Machine-learning estimates, not calculations

ML-predicted r2SCAN+rVV10 gives Fd-3m Bi2Ru2O7(111) on R-3m RbTbSe2(0001) (remark: this method failed a lab check: work of separation) a work of separation of 0.5 J/m².